These calculated values have been blurred a little, so none is exact

* wurtzite ZnO, Cl on O's site next to N on O's site: approximate HSE06 +1/0 level below the conduction band minimum 1.46 eV
* 4H-SiC (P63mc), nearest-neighbor pair of the Si vacancy and B at a C site: approximate HSE06 (remark: B_C–v_Si(-1) can rearrange into a lower defect; B_C–v_Si(-2) can rearrange into a lower defect; B_C–v_Si can rearrange into a lower defect) transition level below conduction band (-1/-2) 0.62 eV
* β-Ga2O3, extra, interstitial Ga atom: approximate HSE06 depth of the +3/+1 level below the CBM 0.46 eV
* HfZrO4 (Pc), one C atom in place of a host O atom and C at a site normally held by O on neighbouring sites, an ordered alloy: approximate HSE06 (remark: a level of C_O–C_O may be missing) distance of the -2/-4 level below the conduction band 0.4 eV
* α-quartz SiO2, Hf-on-Si substitution directly beside the N-on-O substitution: approximate HSE06 (remark: Hf_Si–N_O(+3) may not be converged) CBM-referenced depth of ε(+3/+2) 7.61 eV
* hexagonal La2O3, Y_La substitutional defect next to the Zr-on-La substitution: approximate HSE06 E_C − ε(+1/-1) 0.35 eV
* θ-Al2O3 (C2/m), N occupying one O site and the F_O substitutional defect side by side: approximate HSE06 0/-2 transition level relative to the CBM (downward) -0.22 eV
* bixbyite Y2O3, Y vacancy: approximate HSE06 (remark: the host may rearrange around v_Y(+2); the host may rearrange around v_Y(+1); a lower state of v_Y(+2) may be missing) transition level below conduction band (+2/+1) 4.75 eV
* bixbyite In2O3 (Ia-3), complex of a single Zn atom replacing In and a single Ga atom replacing In at nearest-neighbour separation: approximate HSE06 (remark: the host may rearrange around Ga_In–Zn_In(+1)) +1/0 transition level relative to the CBM (downward) 2.07 eV
* bulk hexagonal BN, B substituting for N next to a missing N atom: approximate HSE06 (remark: B_N–v_N(-1) has rearranged away from the named sites; B_N–v_N(-2) has rearranged away from the named sites) transition level below conduction band (-1/-2) 0.84 eV
* wurtzite GaN (P63mc), Be_Ga substitutional defect as a nearest neighbour of Fe at a site normally held by Ga: approximate HSE06 CBM-referenced depth of ε(+1/0) 3.19 eV
* bulk 2H-WS2, V_S-V_S complex: approximate HSE06 charge transition level (0/-1) below the conduction band minimum 0.25 eV
* rhombohedral LaAlO3, Al vacancy and N occupying one O site on neighbouring sites: approximate HSE06 (remark: N_O–v_Al(+5) may not be converged; the host may rearrange around N_O–v_Al(+4)) distance of the +5/+4 level below the conduction band 4.74 eV
* diamond cubic Si (Fd-3m), Ga atom occupying a Si site paired with substitutional Sn on the Si sublattice: approximate HSE06 (remark: Ga_Si–Sn_Si(+1) may not be converged) +1/0 level below the conduction band minimum 1.13 eV
* monoclinic ZrO2, nearest-neighbor pair of Sr replacing a Zr atom and Nb in place of one Zr atom: approximate HSE06 transition level below conduction band (-1/-2) 1.33 eV
* crystalline InGaZnO4, with Ga and Zn ordered in rows, N substituting for O paired with substitutional Zn on the Ga sublattice: approximate HSE06 (remark: the host may rearrange around N_O–Zn_Ga(+4); N_O–Zn_Ga(+4) may not be converged; N_O–Zn_Ga(+3) may not be converged) E_C − ε(+4/+3) 2.16 eV